- Sr3InAs3 [C2]: ML-r²SCAN+rVV10 electron band mass 0.32 m0
- monoclinic Rb3LaI6 [C2]: ML-r²SCAN+rVV10 hole eff. mass 5.1 m0
- TiAl (101)/baddeleyite-type HfO2 (−111): ML-r²SCAN+rVV10 with HSE06 band edges barrier height Φ_Bn 1.56 eV
- tetragonal Zr5Ti3Mn4FePd9 [P4/mmm]: ML-r2SCAN shear modulus G 46.8 GPa
- hexagonal HfCoTa [P63/mcm]: ML-r2SCAN bulk elastic modulus 180 GPa
- monoclinic Al2Zn8Ga14SiGe7N32 [C2/c]: ML-r²SCAN+rVV10 isotopically pure average lattice thermal conductivity at 300 K (r2SCAN, BTE) 61 W m-1 K-1
- cubic Si3PdS8 [I-43m]: ML-r²SCAN+rVV10 hole eff. mass 2.54 m0
- monoclinic Zn3TeO6 [C2/c], V_Zn migration, ion charge: 3, path: the easiest: ML-r²SCAN on a learned potential's paths migration energy barrier 0.64 eV
- P-6m2 WN(10-10) on C2/c VS4(11-1): ML-r²SCAN+rVV10 with HSE06 band edges (remark: this method failed a lab check) barrier height Φ_Bn 0.99 eV
- orthorhombic KAuPuS3 [Cmcm]: ML-r²SCAN and r²SCAN+rVV10 total (electronic + ionic) dielectric constant 15.3
- triclinic Mg15Sn16GeCuN31 [P1]: ML-r²SCANh estimated energy band gap 1.08 eV
- a-Ti37Zr20Y15N28 (at.%): ML-r2SCAN (remark: a learned potential made the glass) ρ 5.21 g cm⁻³
- orthorhombic SbON [Pbca]: ML-r2SCAN estimated energy band gap 1.71 eV
- hexagonal TiVInC(10-10) surface [P63mc]: ML-PBEsol WF 4.19 eV
- GaFe7Rh10W2 [P4/mmm]: ML-r2SCAN ΔH_f -0.23 eV per atom
- La4Pm2Y2Se9S3 [P1]: ML-r2SCAN electron band mass 0.80 m0
- MnSb/β-Ga2O3 (-201): ML-r²SCAN with HSE06 band edges (remark: this method failed a lab check) barrier height Φ_Bn 0.54 eV
- HfRu/β-Ga2O3 (010): ML-r²SCAN with HSE06 band edges (remark: this method failed a lab check) barrier height Φ_Bn 0.11 eV
- monoclinic Na3Li2PuO6 [C2/m]: ML-r2SCAN ΔH_f -2.22 eV per atom
- tetragonal Ho2Rh2In(211) surface [P4/mbm]: ML-r2SCAN specific surface energy 1.25 J m-2
- tetragonal HfTi4O4(231) surface [I4/m]: an ML model of the study of adsorption in HSE06 (starting from r²SCAN's structures) H adsorption energy (HSE06) -0.89 eV
- Lu (0001) [P63/mmc] on a Ba4As2O (001) [I4/mmm] substrate: ML-r²SCAN+rVV10 with HSE06 band edges (remark: this method failed a lab check) barrier height Φ_Bn -0.18 eV
- Sr3Mg8Ag2P3Pd3 [Immm]: ML-HSE06 estimated energy band gap 0.00 eV
- tetragonal VO(AsO4) [P4/n]: ML-r²SCAN+rVV10 (remark: without LO-TO splitting) highest Γ-point phonon frequency 1023 cm^-1
- Ba3Rh(BO3)3 [R-3], Rh vacancy, in the growth that favours it most: ML-r²SCAN with HSE06 band edges (remark: further charges may be stable) defect formation energy E^f for a mid-gap Fermi level 1.06 eV
- CoGa3 on AlGaN2(000-1): ML-r²SCAN with HSE06 band edges (remark: this method failed a lab check) barrier height Φ_Bn 1.86 eV
- cubic TaSBr [F-43m]: ML-r2SCAN total (electronic + ionic) dielectric constant 9.7
- orthorhombic Mg3TeS2 [Cmc21], temperature: 300: ML-r2SCAN isotopically pure average lattice thermal conductivity at 300 K (r2SCAN, BTE) 9.2 W m-1 K-1
- a-Al2O3–crystalline RuW interface: ML-r2SCAN (remark: a learned potential made the glass; this method failed a lab check) effective workfunction Φ_eff 4.51 eV
- La0.5Bi0.5LuO3–LaScO3 heterointerface grown on SrHf0.5Ti0.5O3(001): an ML model of a dielectric-dependent hybrid+SOC (remark: this method failed a lab check) band offset VBM(La0.5Bi0.5LuO3) − VBM(LaScO3) 0.96 eV
- monoclinic LiSrIBr2 [P21/m], Li–Sr antisite pair, charge: 0: ML-r²SCAN+rVV10 formation energy of a close antisite pair 1.12 eV
- orthorhombic NaInAs2Se6(100) surface [Fdd2]: ML-r2SCAN valence band maximum below the vacuum level 5.69 eV